Predictions of a model fitted to DFT for possibly hypothetical materials.

Task: estimate the ML-DFT (r2SCAN) result for ScY₃O₆ (R3̄, #148).
Answer: average linear thermal expansivity at T = 300 K 6.4 ×10⁻⁶ K⁻¹

Q: What does ML-HSEsol give for Ta₃LaSr₃O₁₂ (R3m, #160)?
A: The total (electronic + ionic) dielectric constant is 56.2.

Task: estimate the ML-DFT (r2SCAN) result for Lu on diamond(110).
Answer: areal energy density of the interface 2.49 J m-2

Task: estimate the ML-DFT (r2SCAN) result for the (011̄) facet of RuP₃O₉ (P1̄, #2) (from the bulk band edges).
Answer: ionization potential (IP) 7.32 eV

Task: estimate the ML-r2SCAN+rVV10 result for Mg₈CO₆ (P6₃cm, #185).
Answer: E_f -2.33 eV per atom

Task: estimate the ML-DFT (r2SCAN) result for Pb₃Sn₉Th₄ (I4/mmm, #139).
Answer: unscreened plasma frequency 4.07 eV

Q: What does ML-DFT (r2SCAN) give for Zr₆CoY (P4/mmm, #123)?
A: The E_f is 0.04 eV per atom.

Task: estimate the ML-DFT (r2SCAN) result for Ga₂CoLa (Cmmm, #65).
Answer: bulk modulus B_0 80 GPa

Task: estimate the ML-DFT (r2SCAN) result for La₅Ge₃S (Pm, #6).
Answer: unscreened plasma frequency 1.54 eV

Q: What does ML-hybrid DFT (HSE06) give for Sc on Se's site in LiScSe2 (Fd-3m) (remark: further charges may be stable)?
A: The donor level (0/+) above E_v is 1.79 eV.

Task: estimate the ML-r2SCAN+rVV10 result for Pnma HfSi(001) on Pm-3m CoAl(110) (remark: this method failed a lab check).
Answer: work of separation 3.28 J m-2

Q: What does an ML model of a learned potential give for As₂₉Ge₆Sb₅Se₆₀ glass?
A: The mass density is 4.29 g/cm3.

Task: estimate the ML-DFT (r2SCAN) result for the (001) surface of AlSi23C23N (Cm).
Answer: ionization potential (IP) 5.16 eV

Q: What does ML-hybrid DFT (HSE06) give for the (101̄0) facet of potassium bismuthide (K₃Bi) (P6₃/mmc, #194) (from the bulk band edges)?
A: The ionization potential (IP) is 2.49 eV.

Task: estimate the ML-r2SCAN with HSE06 band edges result for the point defect Va_Ba in Ga₂BaAs₂ (P2₁/c, #14) (remark: further charges may be stable).
Answer: acceptor level (-/0) above E_v 0.03 eV

Task: estimate the ML model of a dielectric-dependent hybrid+SOC result for BaHf0.75Ti0.25O3/BaSnO3 on KTaO3(001) (remark: this method failed a lab check).
Answer: conduction-band edge of the second layer above that of the first layer -1.26 eV